ML-HSE06 predicts that Bi₂LaLi₃Se₆ (C2/m) has a predicted band gap Eg of 2.34 eV.